At the ML-r²SCAN level, a (01-12)-oriented rhombohedral CuNa3Se2 surface [R-3c] shows an E_vac − E_VBM of 3.9 eV.
According to ML-r²SCAN, a (001)-oriented triclinic Cs2Se2O7 surface [P-1] has an E_vac − E_VBM of 7.0 eV.
At the ML-r2SCAN+rVV10 level, a (102)-oriented monoclinic Ge2Ga2Se6 surface [P21/c] shows an E_vac − E_VBM of 5.8 eV.
According to ML-r²SCAN, a (110)-oriented cubic AlN surface [F-43m] has an E_vac − E_VBM of 5.9 eV.
According to ML-r²SCAN, a (001)-oriented monoclinic Co3Ga2V6Se5Cl12 surface [C2/m] has an E_vac − E_VBM of 5.3 eV.
At the ML-r²SCAN level, a (11-1)-oriented monoclinic VLaO4 surface [C2/c] shows an E_vac − E_VBM of 6.0 eV.
At the ML-r²SCAN level, a (101)-oriented triclinic TiSr4N4 surface [P-1] shows an E_vac − E_VBM of 1.9 eV.
According to ML-r²SCAN, a (11-20)-oriented rhombohedral VCeN3 surface [R3c] has an E_vac − E_VBM of 5.4 eV.